Rough figures, taken from calculations and perturbed at random

crystal  symmetry  case  theory  remark  result
bixbyite indium oxide  Ia-3  interstitial vanadium diffusion, charge state +3, unpaired electrons: 2  approximate r²SCAN  -  migration barrier (in all three dimensions) 1.46 eV
Al2O3  -  Cr on interstitial sites carrying total charge 0, θ-phase, unpaired electrons: 4  approximate r2SCAN  -  kinetic barrier to long-range diffusion (along [0 1 0]) 0.21 eV
Ga2O3  -  Cl_O-V_O pair [+1], β-phase  approximate r2SCAN  -  migration barrier (along [0 1 0]) 3.48 eV
GaN  P63mc  Ti migration by the interstitial mechanism, wurtzite, charge +3, unpaired electrons: 1  approximate HSE06  -  migration barrier (within the (0 0 1) plane) 1.85 eV
Sc2O3  Ia-3  In migration by the interstitial mechanism, bixbyite, charge +1  approximate HSE06  -  migration barrier (in all three dimensions) 1.29 eV
GeO2  P42/mnm  interstitially diffusing In with charge +3, rutile  approximate r2SCAN  In r2SCAN a form with the displaced host atom further from the guest, or the host further rearranged, lies up to 0.5 eV below the lowest compact form  migration barrier (along [0 0 1]) 0.79 eV
BAs  -  Ga_int in charge state +1, zinc-blende  approximate HSE06  r2SCAN's barrier changed by -0.38 eV from the smaller supercell to the larger, so it may not be converged in the cell's size; In r2SCAN a form with the displaced host atom further from the guest, or the host further rearranged, lies up to 0.8 eV below the lowest compact form; The lowest form's or the saddle's largest moves, in the smaller cell and then in HSE06, add up to over 0.8 Å, so HSE06's value is less sure  hopping barrier for long-range diffusion (in all three dimensions) 0.9 eV
zinc-blende GaAs  -  mobile interstitial S in charge state 0  approximate HSE06  -  hopping barrier for long-range diffusion (in all three dimensions) 0.44 eV
SrTiO3  I4/mcm  vanadium migration by the interstitial mechanism, tetragonal, charge +5  approximate r2SCAN meta-GGA  -  energy barrier for three-dimensional migration 2.39 eV
zinc-blende AlAs  -  F_int [-1]  approximate r2SCAN  -  activation energy for migration (in all three dimensions) 1.53 eV
hafnon, HfSiO4  -  S(i) in charge state -2  approximate r2SCAN  In r2SCAN a form with the displaced host atom further from the guest, or the host further rearranged, lies up to 0.7 eV below the lowest compact form  rate-limiting migration barrier (along [0 0 1]) 0.88 eV
ZrN  -  Ru(Zr) diffusing via V(Zr), rock-salt  approximate r2SCAN  The lowest form has the vacancy as far from the guest as the definition allows, so they may repel, and be kept together only by the definition  migration barrier (in all three dimensions) 2.25 eV
zinc-blende ZnSe  -  diffusing Ar interstitials in the 0 charge state  approximate r2SCAN  -  kinetic barrier to long-range diffusion (in all three dimensions) 0.27 eV
Ti  P63/mmc  vacancy-mediated Pt diffusion, hcp, on Ti's site, paired with a vacancy of Ti  approximate r2SCAN  -  rate-limiting migration barrier (within the (0 0 1) plane) 0.73 eV
SnO  P4/nmm  migration of interstitial tungsten, tetragonal, charge +3, unpaired electrons: 1  approximate r2SCAN  r2SCAN's barrier changed by +0.41 eV from the smaller supercell to the larger, so it may not be converged in the cell's size  migration barrier (within the (0 0 1) plane) 2.29 eV